Estimated by a model fitted to DFT

ML-predicted r²SCAN+rVV10 gives Ga(010) deposited on ThO2(111) (fluorite type) (remark: this method failed a lab check: a work of adhesion's change between two substrates) a separation work of 0.76 J m-2.